Estimates for ideal, clean interfaces

Within estimated r2SCAN+rVV10, P3̄m1 CaCd₂P₂(101̄1)/I4̄2m Cu₂CdGeSe₄(001) is found to have a separation work of 0.7 J/m^2.
Within estimated r2SCAN+rVV10, I4₁/amd Sn(101)/P6₃/mmc Ru₂B₃(101̄2) is found to have a separation work of 2.6 J/m^2.